These calculated values have been blurred a little, so none is exact

beta-Si3N4 (P63/m), Si on N's site next to a vacancy of N by approximate hybrid DFT (HSE06) -> (2-/3-) thermodynamic transition level above the valence band edge 5.51 eV
cubic Sc2O3 (Ia-3), Zr on Sc's site next to a vacancy of Sc by approximate hybrid DFT (HSE06) (remark: at or just beyond a band edge in HSE06) -> (2-/4-) thermodynamic transition level above the valence band edge 6.36 eV
rhombohedral LaAlO3 (R-3c), Mg on Al's site next to Mg on Al's site by approximate hybrid DFT (HSE06) (remark: the host may rearrange around Mg_Al–Mg_Al(+1); the host may rearrange around Mg_Al–Mg_Al(0)) -> (+/0) thermodynamic transition level above the valence band edge 0.8 eV
rutile SnO₂ (P4₂/mnm, #136), substitutional In impurity at the Sn site by approximate hybrid DFT (HSE06) -> (+/0) thermodynamic transition level above the valence band edge 0.72 eV
ZrHfO₄ (Pc, #7), Ta-vacancy pair (Ta_Hf–Va_O), an ordered alloy by approximate hybrid DFT (HSE06) (remark: some electrons of Ta_Hf–v_O(-5) may be the host's own; Ta_Hf–v_O(-5) may not be converged) -> (3-/5-) thermodynamic transition level above the valence band edge 5.62 eV
4H-SiC (P6₃mc, #186), substitutional vanadium impurity at the Si site neighboring a vacant Si site by approximate hybrid DFT (HSE06) (remark: vanadium_Si–v_Si can rearrange into a lower defect) -> (-/2-) thermodynamic transition level above the valence band edge 1.83 eV
cubic Y₂O₃, F-vacancy pair (F_O–Va_O) by approximate hybrid DFT (HSE06) -> (+/0) thermodynamic transition level above the valence band edge 4.79 eV
GaSb, Zn-vacancy pair (Zn_Ga–Va_Sb) by approximate hybrid DFT (HSE06) (remark: the host may rearrange around Zn_Ga–v_Sb(-2)) -> (0/2-) thermodynamic transition level above the valence band edge 0.02 eV